Surrogate-model predictions

| formula | symmetry | case | theory | remark | result |
|---|---|---|---|---|---|
| monoclinic ZrO2 | P21/c | interstitial C atom adjacent to the F_O substitutional defect | ML-predicted HSE06 | - | energy released by the reaction F_O(+1) + C_i(+1) → F_O–C_i(+2) -0.07 eV |
| monoclinic HfO2 | - | first-neighbour pair formed by substitutional Lu on the Hf site and Mg substituting for Hf | surrogate HSE06 | shallow levels aren't counted | thermodynamic charge transition level (+2/+1) from the valence band 0.17 eV |
| 4H-SiC | - | Cl on C's site next to O on Si's site | ML-HSE06 | - | defect-pair binding energy for Cl_C(+2) + O_Si(0) → Cl_C–O_Si(+2) 3.36 eV |
| monoclinic Ga2O3 | - | complex of the Na_Ga substitutional defect and the S-on-O substitution at nearest-neighbour separation | estimated HSE06 | shallow levels aren't counted | transition level above valence band (0/-2) 2.49 eV |
| w-AlN | - | nearest-neighbor pair of yttrium at an aluminum site and lutetium on the aluminum site | surrogate HSE06 | - | binding energy (positive if they attract) (Lu_Al(0) + Y_Al(+1) → Lu_Al–Y_Al(+1)) -0.01 eV |
| garnet Y3Al5O12 | - | Ta_int carrying total charge +3 | surrogate r2SCAN | - | migration barrier 1.29 eV |
| CdTe | F-43m | B interstitial [0], zinc-blende | ML-predicted r2SCAN | - | migration barrier 0.75 eV |
| Si | Fd-3m | Cl_int^-1, diamond-cubic | estimated r2SCAN | - | migration barrier 1.1 eV |
| α-Al2O3 | - | Fe on Al's site next to Te on O's site | ML-estimated HSE06 | - | Fermi-level-dependent binding energy at mid-gap 0.9 eV |
| fluorite CeO2 | - | nearest-neighbor pair of a vacant O site and F at an O site | estimated HSE06 | shallow levels aren't counted | +3/+2 level, VBM-referenced 2.75 eV |
| bcc Nb | - | Ag on the Nb site paired with a Nb vacancy | ML-estimated r2SCAN | - | migration barrier 1.06 eV |
| bixbyite In2O3 | - | vacancy-assisted As on O sites (with V_O) in charge state +1 | ML-r2SCAN | - | diffusion barrier 2.37 eV |
| α-quartz SiO2 | - | Ga on Si's site next to Sr on Si's site | ML-predicted HSE06 | - | binding energy (positive if they attract) (between neutral defects) 1.95 eV |
| cubic Sc2O3 | Ia-3 | Nb on Sc's site next to Zr on Sc's site | ML-estimated HSE06 | - | fixed-charge binding energy (q = 0) 0.36 eV |
| wurtzite GaN | - | Y_Ga substitutional defect in the first coordination shell of the Sc_Ga substitutional defect | ML-predicted HSE06 | - | pair binding energy (Sc_Ga(0) + Y_Ga(0) → Sc_Ga–Y_Ga(0)) 0 eV |
| zinc-blende AlAs | - | Sn on interstitial sites in charge state 0 | ML-r2SCAN | - | migration barrier 1.01 eV |